Machine-learning estimates, not calculations

## tetragonal Cr5B3(112)/rhombohedral RbLaO2(0001)
ML-r2SCAN+rVV10 results
remark: this method failed a lab check: work of separation
work of separation per unit area: 0.8 J/m^2

## tetragonal BaWO4(101)/trigonal ZrS2(0001)
ML-r2SCAN+rVV10 results
work of separation per unit area: 0.3 J/m^2

## Pca21 CoAsS(010) on P21/m ZrSe3(001)
ML-r2SCAN+rVV10 results
work of separation per unit area: 0.3 J/m^2

## Im-3m W(110) on R-3m PtTe(0001)
ML-r2SCAN+rVV10 results
work of separation per unit area: 2.1 J/m^2

## fcc Pt(111)/orthorhombic Co2Si(100)
ML-r2SCAN+rVV10 results
work of separation per unit area: 4.3 J/m^2

## tetragonal BaNb7O9(001)/rhombohedral Ba3As2O8(0001)
ML-r2SCAN+rVV10 results
remark: this method failed a lab check: work of separation
work of separation per unit area: 0.7 J/m^2

## P42/mnm CoGa3(111) on P6/mmm ScB2(10-11)
ML-r2SCAN+rVV10 results
work of separation per unit area: 2.6 J/m^2

## hexagonal Co(0001)/cubic BaO(100)
ML-r2SCAN+rVV10 results
remark: this method failed a lab check: work of separation
work of separation per unit area: 0.8 J/m^2

## cubic RhSi(100)/β-WP2(010)
ML-r2SCAN+rVV10 results
work of separation per unit area: 1.8 J/m^2

## TaN(10-10) [P-62m]/cubic Laves phase ZrW2(110)
ML-r2SCAN+rVV10 results
work of separation per unit area: 4.8 J/m^2

## cubic Nb3Ge(111)/trigonal BaMg2P2(0001)
ML-r2SCAN+rVV10 results
remark: this method failed a lab check: work of separation
work of separation per unit area: 2.4 J/m^2

## orthorhombic Ru5Si3(110)/tetragonal SmSF(001)
ML-r2SCAN+rVV10 results
remark: this method failed a lab check: work of separation
work of separation per unit area: 2 J/m^2